Predictions of a model fitted to DFT for known or invented materials (not simulated directly).

Within an ML model of a dielectric-dependent hybrid+SOC, the β-Al1.5In0.25Ga0.25O3/β-Al1.25In0.25Ga0.5O3 heterojunction grown on β-Al0.25Ga1.75O3(001) (remark: this method failed a lab check) is found to have an electron barrier from the first layer into the second of -0.22 eV.
ordered TlPbCuGe0.5Si0.5O4(11-3) surface (#2) was studied in ML-r2SCAN+U, where its surface energy equals 0.28 J/m2.
Mn3Ge2O10(10-1) surface (#12) was studied in ML-r²SCAN, where its ionization energy equals 7.50 eV.
Within ML-r2SCAN and r2SCAN+rVV10, CsPrSiS4 (P212121) is found to have a static permittivity of 9.2.
Within ML-r2SCAN+rVV10 with HSE06 band edges, Fe(110) on ZnO(10−10) (wurtzite structure) is found to have an electron barrier of -0.05 eV.
Ga2AgAsTe2(100) surface (#119) was studied in an ML model of the study of adsorption in HSE06 (starting from r2SCAN+rVV10's structures), where its adsorption energy of CO by HSE06 equals -0.28 eV.
The (001) surface of KCuZnTe2 (Pnma) was studied in ML-r²SCAN, where its surface energy equals 0.26 J/m2.
Within ML-r²SCAN, C4H4ClNOS (#14) is found to have a bulk modulus of 11.1 GPa.
A neutral vacancy on the oxygen sublattice in BiRbO2 (#15) (at the O-rich extreme) was studied in ML-r²SCAN, where its defect formation energy equals 3.33 eV.
Within an ML model of a dielectric-dependent hybrid+SOC, the AgNbO3/PbZrxSn1−xO3 (x = 0.75) heterojunction grown on SrTiO3(001) (remark: this method failed a lab check) is found to have a hole barrier from the first layer into the second of 0.07 eV.
Within ML-r²SCAN, the (110) surface of Ge (Fm-3m) is found to have a surface energy of 0.92 J/m2.
Hf8Mg21Ga3Au8 (P3m1) was studied in ML-r²SCAN, where its energy of formation equals -0.36 eV/atom.
In2CdAg2S5(42-1) surface (#5) was studied in ML-r²SCAN, where its surface energy equals 0.47 J/m2.
Within ML-r²SCAN, amorphous Si78La22 oxide (remark: a learned potential made the glass) is found to have a predicted gap with tail states of 4.52 eV.
VLiO3 (#148) was studied in ML-r2SCAN+rVV10, where its mean lattice thermal conductivity with one isotope of each element at 300 K by the Boltzmann equation in r2SCAN equals 4.8 W/(m K).
Ca3SnO (110) grown on LiZnN (110) was studied in ML-r2SCAN+rVV10 with HSE06 band edges, where its valence offset (film less substrate) equals 1.94 eV.
Within ML-r²SCAN, Al3Nb12Hf(001) surface (#47) is found to have a surface energy of 2.25 J/m2.
Within ML-r²SCAN, an Ir3V/HfO2 stack, interfacial oxygen 4.5 nm⁻² (remark: a learned potential made the glass) is found to have a unrelaxed work of separation of 2.87 J/m².
Within ML-r²SCAN, a neutral vacancy on the zinc sublattice in ZnCu2Ca2O2S2 (#139) (at the Zn-rich extreme) is found to have a defect formation energy of 2.14 eV.
the In0.0625Al0.9375As0.6875P0.3125/AlP heterojunction grown on GaAs(001) was studied in ML-HSE06+SOC (remark: this method failed a lab check), where its hole barrier from the first layer into the second equals 0.28 eV.
Within ML-G0W0 with spin-orbit coupling, IrBaTeO6 (#149) is found to have a predicted band gap of 1.97 eV.
Within ML-r2SCAN with HSE06 band edges, the β-Ga2O3 (100)–ScIr interface (remark: this method failed a lab check) is found to have an electron barrier of 0.08 eV.
the TiSi2 (010) [Cmcm]/Al4Se3 (100) [Pnnm] interface, fit 2 was studied in ML-r2SCAN+rVV10 (remark: this method failed a lab check), where its work of separation equals 1.62 J/m².
amorphous Zn45Bi42W13 oxide was studied in ML-r2SCAN+rVV10 (remark: a learned potential made the glass), where its density equals 7.43 g/cm³.
the SiGe (100)–WRh3 interface was studied in ML-r2SCAN with HSE06 band edges (remark: this method failed a lab check), where its electron barrier equals 0.75 eV.
a VAl/Al2O3 stack was studied in ML-r²SCAN (remark: a learned potential made the glass; this method failed a lab check), where its effective work function equals 3.78 eV.
Within ML-r2SCAN+rVV10, a neutral vacancy on the sulfur sublattice in Cd2BeMgLu4S10 (#62) (at the S-rich extreme) is found to have a defect formation energy of 3.44 eV.
SrBa2Si2As4 (#12) was studied in ML-r2SCAN+rVV10 (remark: without LO-TO splitting), where its top optical phonon equals 445 cm-1.
A neutral vacancy on the gallium sublattice in AgGaTa10Sb2C4 (#123) (at the Ga-rich extreme) was studied in ML-r²SCAN, where its defect formation energy equals 2.06 eV.
Within ML-G0W0 with spin-orbit coupling, PaYO4 (#123) is found to have a predicted band gap of 4.35 eV.
Ca2GeS4 (P21) was studied in ML-r²SCAN, where its hole mass equals 1.38 m_e.
Within ML-r²SCAN, Ir9TaMg2 (#164) is found to have a plasma frequency of 4.61 eV.